Machine-learning estimates, not calculations

- WSi$_2$ (110)/CaI$_2$ (0001): surrogate r²SCAN+rVV10 (remark: this method failed a lab check: work of separation) W$_{sep}$ 0.54 J/m^2
- polar orthorhombic ZrO$_2$ (110)/Sr$_4$As$_2$O (001): surrogate r²SCAN+rVV10 W$_{sep}$ 1.82 J/m^2
- Pm-3m MgAu(110) on P63/mmc InGaO3(10-12): surrogate r²SCAN+rVV10 (remark: this method failed a lab check: work of separation) W$_{sep}$ 1.81 J/m^2
- Pt(001) on BeAl2O4(100) (olivine structure): surrogate r²SCAN+rVV10 (remark: this method failed a lab check: a work of adhesion's change between two substrates) W$_{sep}$ 1.85 J/m^2
- P63/mmc Tm(0001) on P4/mmm PdHg(110): surrogate r²SCAN+rVV10 W$_{sep}$ 3.15 J/m^2
- Fd-3m TiW(100) [bcc (100)] on Im-3m Mo(100): surrogate r²SCAN+rVV10 W$_{sep}$ 7.14 J/m^2
- Y$_3$Ge$_5$ (001)/NaCl (100): surrogate r²SCAN+rVV10 (remark: this method failed a lab check: work of separation) W$_{sep}$ 0.3 J/m^2
- ScS (100)/4H SiC (11$\bar{2}$0): surrogate r²SCAN+rVV10 (remark: this method failed a lab check: work of separation) W$_{sep}$ 2.03 J/m^2